Machine-learning estimates, not calculations

Crystal	Method	Remark	Result
orthorhombic ZrSi(001) on tetragonal Rb₂HgO₂(110)	ML-predicted r²SCAN+rVV10	this method failed a lab check: work of separation	work of interfacial separation 1.5 J/m²
Ir(111) coating on SnO₂(101)	ML-predicted r²SCAN+rVV10	this method failed a lab check: a work of adhesion's change between two substrates	work of separation (WoS) 2.04 J/m²
ilmenite-type CaSnO₃(10-14) on hexagonal CaP(10-10)	ML-predicted r²SCAN+rVV10	-	work of interfacial separation 1.29 J/m²
tetragonal TiAl(001) on cubic AlP(100)	ML-predicted r²SCAN+rVV10	this method failed a lab check: work of separation	work of interfacial separation 3.89 J/m²
C15 YPt₂(110) on monoclinic PbTi₃O₇(100)	ML-predicted r²SCAN+rVV10	this method failed a lab check: work of separation	work of interfacial separation 1.77 J/m²
MAX-phase Zr₂InN(0001) on antifluorite Rh₂P(100)	ML-predicted r²SCAN+rVV10	-	work of interfacial separation 5.79 J/m²
tetragonal HfSiS(001) on rhombohedral Ni₃C(11-23)	ML-predicted r²SCAN+rVV10	-	work of interfacial separation 1.91 J/m²
cubic ZrRu(110) on fcc Pt(111)	ML-predicted r²SCAN+rVV10	-	work of interfacial separation 4.97 J/m²
cubic Ir(110) on orthorhombic CaZrO₃(001)	ML-predicted r²SCAN+rVV10	this method failed a lab check: work of separation	work of interfacial separation 2.07 J/m²
tetragonal Hf₂Ge(101) on hexagonal MoSe₂(0001)	ML-predicted r²SCAN+rVV10	this method failed a lab check: work of separation	work of interfacial separation 0.75 J/m²
hexagonal Ho(0001) on rhombohedral Al₄C₃(0001)	ML-predicted r²SCAN+rVV10	this method failed a lab check: work of separation	work of interfacial separation 1.82 J/m²
α-Ti₃SiC₂(10-12) on zinc-blende ZnTe(100)	ML-predicted r²SCAN+rVV10	this method failed a lab check: work of separation	work of interfacial separation 1.16 J/m²
Ni(111) coating on MoSi₂(101)	ML-predicted r²SCAN+rVV10	this method has passed no lab check, and failed one on pairs that react	work of separation (WoS) 4.47 J/m²
Fm-3m GeTe(110) on I4/mmm PbF4(001)	ML-predicted r²SCAN+rVV10	-	work of interfacial separation 1.4 J/m²
hcp Tl(0001) on B2 HoRh(111)	ML-predicted r²SCAN+rVV10	-	work of interfacial separation 2.09 J/m²
hexagonal Mg(10-11) on hexagonal Pd₂Si(10-10)	ML-predicted r²SCAN+rVV10	-	work of interfacial separation 2.64 J/m²